Ti3MoWSe6S6 in #2 by ML-DFT-r2SCAN → first-order pressure coefficient of the electronic gap -38 meV/GPa
Cs2TlSn2H7 in #2 by ML-r²SCAN+rVV10 shifted to the HSE06 gap → predicted blueshift of the absorption onset from the bandgap 0.139 eV
amorphous Sb17Te78Se5 by ML-r²SCAN+rVV10 (remark: a learned potential made the glass) → average bond length 2.864 Å
Ir6Zn5Si in #71 by ML-DFT-r2SCAN → volume 13.4 Å³ per atom
Fr3Pb2Br4Cl4 in #44 by ML-r²SCAN+U+rVV10 → volume 39.6 Å³ per atom
TiPdZn in #63 by ML-DFT-r2SCAN → second-order elastic constant C66 65.4 GPa
LiPt2H6 in #225 by ML-DFT-r2SCAN → Debye temp. 292 K
Ba3RuO7 in P4/mbm by ML-DFT-r2SCAN → density 5.99 g/cc